# Values estimated by a neural network (not first-principles results)

When the (10-10) Fe9Nb4Sc2Si3 surface [P63/mmc] is calculated with an ML model of the study of adsorption in HSE06 (starting from r2SCAN's structures), the hydrogen adsorption energy calculated with the HSE06 hybrid functional is -1.13 eV. When a dilute V solute in Ni [Fm-3m] is calculated with ML-r2SCAN meta-GGA, the solution enthalpy referenced to the pure solute element is -0.87 eV. We ran ML-r2SCAN+rVV10 on ML SnS2 on a ZrSiSe electrode and found that its unrelaxed separation energy per unit area is 0.23 J/m2. When Bi2CoO6Ti [P21/c] is calculated with ML-r2SCAN+U and HSE06, the low-frequency dielectric constant is 96. We ran ML-r2SCAN, quasi-harmonic to first order on As3PSc3Y [P-4] and found that its average linear CTE at 300 K (r2SCAN) is 10.5 ×10⁻⁶ K⁻¹. When interstitial As in BiAs3Se6 [P21/m] is calculated with ML-r2SCAN+rVV10 with HSE06 band edges (remark: further charges may be stable), the (+/0) level relative to the valence band maximum is 0.90 eV. When ML BiOCl on a TaS2 electrode is calculated with ML-r2SCAN+rVV10, the unrelaxed separation energy per unit area is 0.23 J/m2. When the (0001) C7HfTa13 surface [P3] is calculated with ML-r2SCAN meta-GGA, the work function is 4.76 eV. We ran ML-r2SCAN meta-GGA on a neutral O monovacancy in C4O2RbSe6Ta8 [P-3m1] (μ_O at the O-rich limit) and found that its formation enthalpy is 4.85 eV. When Ni5Pd6Zn [Immm] is calculated with ML-r2SCAN meta-GGA, the plasma frequency is 5.09 eV. When amorphous Ge44Sb9Se47 is calculated with ML-HSE06 hybrid DFT (remark: a learned potential made the glass), the estimated band gap E_g excluding band-tail states is 1.68 eV. When amorphous 45.5ZrO2–19.8In2O3–34.7HfO2 (mol%) is calculated with ML-r2SCAN+rVV10 (remark: a learned potential made the glass), the mass density is 7.08 g/cm³. We ran ML-HSE06+SOC on In0.1875Al0.625Ga0.1875As/AlAsSb (Sb fraction 0.5625) on InP(001) (remark: this method failed a lab check) and found that its band offset VBM(first layer) − VBM(second layer) is -0.29 eV. When N at the O position in zircon-type HfO4Si is calculated with ML-HSE06 hybrid DFT (remark: further charges may be stable), the (0/−) level relative to the valence band maximum is 2.57 eV. When AuRbS [Cmcm] is calculated with ML-r2SCAN+rVV10 (remark: without LO-TO splitting), the ω_max(Γ) is 327 cm⁻¹. We ran ML-r2SCAN+rVV10 on an In(101) coating on Ti-terminated TiB2(0001) (remark: this method failed a lab check) and found that its work of separation W_sep is 3.25 J/m2.